Machine-learning estimates, not calculations

According to surrogate HSE06, the Cd_Si-O_C pair in 4H-SiC (P63mc) (remark: shallow levels aren't counted) has a location of ε(0/-1) above the valence band edge of 3.1 eV. According to ML-estimated HSE06, substitutional La on the Hf site adjacent to the F_i defect in baddeleyite-type HfO2 has a neutral complex dissociation energy of 1.79 eV.